# Machine-learning estimates for materials that may not exist

1. Hg2PdTi2 in I4mm: ML-DFT (r2SCAN) figure of merit ρ0λ 19.0 ×10⁻¹⁶ Ω m²
2. LaCo2Ni2 in P4/nmm: ML-DFT (r2SCAN) figure of merit ρ0λ 17.2 ×10⁻¹⁶ Ω m²
3. Ga2Si3Sr3 in Cmcm: ML-DFT (r2SCAN) figure of merit ρ0λ 34.6 ×10⁻¹⁶ Ω m²
4. Cr7Pd in P21: ML-DFT (r2SCAN) figure of merit ρ0λ 36.8 ×10⁻¹⁶ Ω m²
5. Ag4Au3Pd in C2/m: ML-DFT (r2SCAN) figure of merit ρ0λ 10.8 ×10⁻¹⁶ Ω m²
6. ScRu6Si4 in P-6m2: ML-DFT (r2SCAN) figure of merit ρ0λ 16.6 ×10⁻¹⁶ Ω m²
7. Ge2Te2Y5 in Cmce: ML-DFT (r2SCAN) figure of merit ρ0λ 34.6 ×10⁻¹⁶ Ω m²
8. Fe6NbRu5 in Immm: ML-DFT (r2SCAN) figure of merit ρ0λ 16.8 ×10⁻¹⁶ Ω m²
9. AsB2Nb3 in P6_3/mmc: ML-DFT (r2SCAN) figure of merit ρ0λ 26.9 ×10⁻¹⁶ Ω m²
10. Ni4TeSe2O in F-43m: ML-DFT (r2SCAN) figure of merit ρ0λ 15.4 ×10⁻¹⁶ Ω m²
11. AuCeIn in P-31m: ML-DFT (r2SCAN) figure of merit ρ0λ 30.0 ×10⁻¹⁶ Ω m²
12. B4Tb in P4/mbm: ML-DFT (r2SCAN) figure of merit ρ0λ 32.8 ×10⁻¹⁶ Ω m²
13. Al8Re5 in I4/m: ML-DFT (r2SCAN) figure of merit ρ0λ 21.7 ×10⁻¹⁶ Ω m²
14. Al16Pd12RhZn3 in P2/m: ML-DFT (r2SCAN) figure of merit ρ0λ 13.9 ×10⁻¹⁶ Ω m²
15. CaPd8Zr2 in Cmmm: ML-DFT (r2SCAN) figure of merit ρ0λ 22.4 ×10⁻¹⁶ Ω m²
16. Au5Ti4V in P4/mmm: ML-DFT (r2SCAN) figure of merit ρ0λ 10.9 ×10⁻¹⁶ Ω m²
17. Ag9Ca2Zr in R-3m: ML-DFT (r2SCAN) figure of merit ρ0λ 18.4 ×10⁻¹⁶ Ω m²
18. Ag2Ba3Zn4 in C2/m: ML-DFT (r2SCAN) figure of merit ρ0λ 18.5 ×10⁻¹⁶ Ω m²
19. AgNiTe4 in P-6m2: ML-r2SCAN+rVV10 figure of merit ρ0λ 15.4 ×10⁻¹⁶ Ω m²
20. Fe5Al3 in Cmmm: ML-DFT (r2SCAN) figure of merit ρ0λ 11.1 ×10⁻¹⁶ Ω m²
21. AuBaGa3 in I4mm: ML-DFT (r2SCAN) figure of merit ρ0λ 14.3 ×10⁻¹⁶ Ω m²
22. AgSe2 in Pnnm: ML-r2SCAN+rVV10 figure of merit ρ0λ 15.8 ×10⁻¹⁶ Ω m²
23. Ga2Fe2Sn in Immm: ML-DFT (r2SCAN) figure of merit ρ0λ 18.0 ×10⁻¹⁶ Ω m²
24. Au7Ca2Mg12 in P1: ML-DFT (r2SCAN) figure of merit ρ0λ 17.1 ×10⁻¹⁶ Ω m²